{"compound": "CaRh₂GaP (001)", "space_group": "I4mm", "method": "ML-DFT (r2SCAN)", "WF [eV]": 2.14}
{"compound": "WIr8Pb", "space_group": "I4/mmm", "system": "(112) surface", "method": "ML-DFT (r2SCAN)", "WF [eV]": 4.78}